Machine-learning estimates, not calculations

{"compound": "corundum aluminum(III) oxide", "space_group": "R3̄c", "system": "diffusion of O-site Cl via O vacancies, 1- charge state", "method": "ML-HSE06", "migration barrier [eV]": 5.36}
{"compound": "polar orthorhombic hafnium(IV) oxide", "space_group": "Pca2₁", "system": "diffusion of Hf-site In via Hf vacancies, 5- charge state", "method": "ML-estimated r2SCAN", "migration barrier [eV]": 2.41}